Machine-learning estimates, not calculations

C2/m TaAs2(10-1) on I4/mcm Hf2Ge(101)
functional: ML-r2SCAN+rVV10
work of separation: 2.39 J m-2